Estimates from a network trained on simulations for possibly hypothetical materials (not first-principles results)

RbSnTe2 (space group C2/c) / ML-r2SCAN+rVV10 / electron effective mass 0.5 m_e
MgB2ClF13 (space group I4/mmm) / ML-r2SCAN+rVV10 / electron effective mass 7 m_e
RbP3O8 (space group P-3) / ML-DFT (r2SCAN) / electron effective mass 0.6 m_e
FrCsSi$_2$Bi$_2$O$_8$ (space group #7) / ML-DFT (r2SCAN) / electron effective mass 1.2 m_e
BaHfBr$_6$ (space group #12) / ML-r2SCAN+rVV10 / electron effective mass 1.4 m_e
Tl(SeO$_3$)F (space group #11) / ML-DFT (r2SCAN) / electron effective mass 0.9 m_e
CaCrS(SbS$_4$) (space group #15) / ML-r2SCAN+U / electron effective mass 1.0 m_e
Ba$_2$Hf$_2$SiTe$_{11}$ (space group #11) / ML-HSE06 with spin-orbit coupling where it matters, over all directions / electron effective mass 0.5 m_e
Li$_2$Mg(PO$_4$)(OH) (space group #14) / ML-DFT (r2SCAN) / electron effective mass 0.6 m_e
Sr2Sc2O5 (space group Pbcm) / ML-r2SCAN+U / electron effective mass 1.1 m_e
BaZrRe$_2$Ge$_3$O$_{13}$ (space group #5) / ML-DFT (r2SCAN) / electron effective mass 5 m_e
BaZnGeS$_4$ (space group #11) / ML-r2SCAN+rVV10 / electron effective mass 0.7 m_e
Cs$_2$TlKI$_6$ (space group #225) / ML-DFT (r2SCAN) / electron effective mass 0.3 m_e
RbLiTiCl$_6$ (space group #149) / ML-r2SCAN+rVV10 / electron effective mass 13 m_e
SrPbInCl$_5$ (space group #15) / ML-r2SCAN+U+rVV10 / electron effective mass 1.1 m_e
Rb$_2$Tl$_3$PuO$_6$ (space group #12) / ML-DFT (r2SCAN) / electron effective mass 4 m_e
MgF$_2$ (space group #180) / ML-DFT (r2SCAN) / electron effective mass 0.5 m_e
GeRuSiO$_6$ (space group #102) / ML-DFT (r2SCAN) / electron effective mass 6 m_e
Al$_5$Cu$_3$P$_6$PbS$_{21}$ (space group #14) / ML-DFT (r2SCAN) / electron effective mass 2.6 m_e
Li$_2$Ge$_3$Te$_2$O$_{13}$ (space group #147) / ML-DFT (r2SCAN) / electron effective mass 0.5 m_e
TlSrSbTe$_3$ (space group #17) / ML-r2SCAN+rVV10 / electron effective mass 0.27 m_e
NaGa$_2$VO$_6$ (space group #15) / ML-r2SCAN+U / electron effective mass 6 m_e
C$_{10}$H$_{18}$Sc$_2$N$_2$O$_{12}$ (space group #5) / ML-r2SCAN+rVV10 / electron effective mass 11 m_e
In$_5$SbSe$_5$S$_{10}$ (space group #42) / ML-r2SCAN+rVV10 / electron effective mass 0.5 m_e
Ge11H11ClFeSi (space group Cc) / ML-r2SCAN+rVV10 / electron effective mass 1.2 m_e
Al$_3$ZnSnGe$_2$As$_4$N$_3$ (space group #4) / ML-HSE06 with spin-orbit coupling where it matters / electron effective mass 0.3 m_e
KMnYF$_6$ (space group #163) / ML-r2SCAN+U / electron effective mass 0.6 m_e
Ca$_3$Al$_2$N$_4$ (space group #52) / ML-DFT (r2SCAN) / electron effective mass 0.4 m_e
Si$_{12}$H$_{20}$ (space group #2) / ML-r2SCAN+rVV10 / electron effective mass 0.8 m_e
Ti$_3$Ru$_2$Se$_8$ (space group #5) / ML-DFT (r2SCAN) / electron effective mass 1.2 m_e
KGePCl6 (space group P312) / ML-r2SCAN+rVV10 / electron effective mass 1.5 m_e
Mg$_8$WO$_4$(SO$_4$)$_7$ (space group #8) / ML-DFT (r2SCAN) / electron effective mass 16 m_e